Please note that all values here are machine-learned estimates of the indicated method's results, not actual calculations or measurements. Some random noise has been added.

In this work, the segregation energy per dopant atom for the Ag_i defect placed at the NbC-on-Si(001) interface (remark: an idealized interface) at the ML-estimated r2SCAN level is -2.0 eV.
For a system consisting of the Se-on-Ge substitution next to a substitutional Bi atom in germanium, the ML-estimated HSE06 binding energy (energy released when two neutral defects form a neutral pair) is 1.0 eV.
With ML-estimated r2SCAN, the bulk-to-interface transfer energy (dopant energy at the best interface site minus that in the semiconductor) for Re on Si(111) with Zr at an interstitial site at the interface (remark: an idealized interface) is -0.73 eV.
The relaxed separation work that ML-estimated r2SCAN+rVV10 assigns to the TiAl(101)/baddeleyite-type HfO2(-111) junction incorporating an amount of Cl equivalent to 0.65 ML (remark: this method failed a lab check: a work of adhesion's change between two substrates) is 0.4 J/m2.
As for interstitial C and Cl at an interstitial site on neighbouring sites in wurtzite AlN, the binding energy (cost of moving the two defects far apart, all species neutral) with ML-estimated HSE06 comes out at 2.7 eV.
The ML-estimated r2SCAN data give the relaxed adhesion energy (work per area to split the interface, minimized over which surface keeps the impurity) for the CuPd(110)/PbF2(111) (fluorite structure) interface after the addition of 12.5 S atoms per square nanometre (remark: not checked against measurements) as 0.1 J/m².
Here the pair stabilization energy (energy saved by combining two neutral defects into a neutral complex) for one Si atom in place of a host Ga atom next to one Co atom in an interstitial position in GaP is given by ML-estimated HSE06 as 0.2 eV.
The relaxed work of separation (impurity left on the energetically preferred surface) for In(101) on B-ended VB2(0001) (aluminium diboride structure) with P at a dose of 8.6e14 cm^-2 where the two meet (remark: not checked against measurements), according to ML-estimated r2SCAN, is 0.63 J/m2.
The entry for an extra Pt atom between lattice sites at the Hf5Ge3/Ge(111) interface (remark: an idealized interface) records the ML-estimated r2SCAN interfacial segregation energy as -2.1 eV.
The entry for Bi(0001) deposited over H at a dose of 1.2e15 cm^-2 on PtSi(111) (MnP structure) (remark: not checked against measurements) records the ML-estimated r2SCAN relaxed separation work (lower of the values for leaving the impurity on the film or on the substrate) as about 0.16 J/m2.
